{"formula": "Sr2TiO4 (distrontium titanate)", "sg": "I4/mmm", "case": "calcium dopant on a titanium site, in the growth that favours it most", "xc": "ML-r2SCAN with HSE06 band edges", "remark": "further charges may be stable", "formation energy with the Fermi level at midgap [eV]": 2.01}
{"formula": "Ga4Si2O7(OCl)2·Cl2O", "sg": "Imm2", "xc": "ML-DFT-HSE06", "ε_inf": 2.55}
{"formula": "B22P4S3", "sg": "R-3m", "xc": "ML-r2SCAN+rVV10", "formation energy from the elements [eV atom⁻¹]": -0.34}
{"formula": "Mg9O2F14", "sg": "P63/mmc", "xc": "ML-DFT-r2SCAN", "εs": 5.62}